Formula	Method	Wad (unrelaxed) [J m⁻²]
1T-TaSe2/PdSe2 monolayer contact	ML-r2SCAN+rVV10	0.28